Estimated by a model fitted to DFT

compound & theory & remark & interfacial work of separation [J/m^2] \\
\hline
Nb$_3$Sn (110)/RuAl (111) interface & estimated r2SCAN+rVV10 & - & 5.64 \\
SnSe$_2$ (0001)/CeO$_2$ (111) interface & estimated r2SCAN+rVV10 & - & 0.5 \\
Fm-3m Au(100) on P63/mmc Co(0001) & estimated r2SCAN+rVV10 & - & 3.31 \\
Ag$_2$BaSnS$_4$ (100)/NaN$_3$ (01$\bar{1}$2) interface & estimated r2SCAN+rVV10 & - & 0.33 \\
ZrW$_2$ (111)/Ti$_5$Al$_2$C$_3$ (0001) interface & estimated r2SCAN+rVV10 & - & 5.61 \\
YIr$_2$ (110)/Ti$_5$Si$_3$ (10$\bar{1}$0) interface & estimated r2SCAN+rVV10 & - & 5.9 \\
Fm-3m ThGe(100) on Pm-3m Na3OCl(100) & estimated r2SCAN+rVV10 & this method failed a lab check: work of separation & 2.22 \\
NiSb$_2$ (010)/Mo$_3$B$_2$ (110) interface & estimated r2SCAN+rVV10 & - & 2.86 \\
LaPd$_3$ (100)/MnIr (110) interface & estimated r2SCAN+rVV10 & - & 3.98 \\
RuB$_2$ (100)/Mo$_5$Si$_3$ (101) interface & estimated r2SCAN+rVV10 & - & 4.34 \\
Si-terminated Mo$_3$Si (110) with a Ru (0001) overlayer & estimated r2SCAN+rVV10 & this method has passed no lab check, and failed one on pairs that react & 4.56 \\
Pm-3n W(110) on F-43m NdPdBi(110) & estimated r2SCAN+rVV10 & this method failed a lab check: work of separation & 3.18 \\
K$_2$Te (111)/NiPS$_3$ (001) interface & estimated r2SCAN+rVV10 & - & 0.35 \\
Ag (111)/IrF$_3$ (10$\bar{1}$4) interface & estimated r2SCAN+rVV10 & this method failed a lab check: work of separation & 1.84 \\
Pm-3m NdCd(111) on P-3m1 MgCl2(0001) & estimated r2SCAN+rVV10 & this method failed a lab check: work of separation & 0.28 \\
Nb (110)/Nb$_3$Ge (110) interface & estimated r2SCAN+rVV10 & - & 4.2 \\
P21/c HfO2(111) on I4/mcm SrS2(001) & estimated r2SCAN+rVV10 & - & 0.82 \\
P6/mmm YbSi2(10-11) on Im-3m W(111) & estimated r2SCAN+rVV10 & - & 3.78 \\
GaS (0001)/LiO (0001) interface & estimated r2SCAN+rVV10 & - & 0.37 \\
RhSi (110)/Ca$_3$SiO (001) interface & estimated r2SCAN+rVV10 & this method failed a lab check: work of separation & 2.12 \\
CuAl$_2$ (110)/orthorhombic SrZrO$_3$ (010) interface & estimated r2SCAN+rVV10 & this method failed a lab check: work of separation & 1.64 \\
Pmc21 ScAlN2(110) [wurtzite (10-10)] on Pnma PbBi2S4(001) & estimated r2SCAN+rVV10 & - & 1.25 \\
Au (111)/ZrTe$_5$ (010) interface & estimated r2SCAN+rVV10 & - & 0.7 \\
PrN (100)/Si (100) interface & estimated r2SCAN+rVV10 & - & 2.67 \\